compound & symmetry & case & functional & remark & result \\
\hline
SrS & No. 225 & substitutional F impurity at the S site & ML-HSE06 & further charges may be stable & E(0/+1) - E$_{VBM}$ 3.43 eV \\
Cd2(SO4)(OH)2 & P21/c & - & ML-r²SCAN & - & electron band mass 0.44 m_0 \\
Ba$_{2}$ZnTe$_{12}$Mo$_{6}$Se$_{3}$ & No. 2 & - & ML-r2SCAN and r2SCAN+rVV10 & - & static ε$_{r}$ 18.4 \\
KTe5 & P6/mmm & (21-31) surface & ML-r²SCAN & - & workfunction 4.45 eV \\
Pr$_{2}$Si$_{3}$B$_{6}$C$_{3}$ & No. 14 & - & ML-r2SCAN, quasi-harmonic to first order & - & r2SCAN-calculated average linear thermal expansivity at room temperature 5.2 ppm/°C \\
a-Sb$_{0.65}$Ge$_{0.26}$Ga$_{0.09}$ & - & - & ML-r2SCAN+rVV10 & a learned potential made the glass & Young's modulus E 43.0 GPa \\
NbSe$_{2}$ contact to ZrNCl monolayer & - & - & ML-r2SCAN+rVV10 & - & unrelaxed work of separation W$_{sep}$ 0.23 J/m2 \\
interface of AlSb$_{0.5}$As$_{0.5}$ with MgTe$_{0.0625}$Se$_{0.9375}$ on a (110) GaAs substrate & - & - & ML-HSE06+SOC & this method failed a lab check & VBO (AlAs$_{0.5}$Sb$_{0.5}$ − MgSe$_{0.9375}$Te$_{0.0625}$) 1.82 eV \\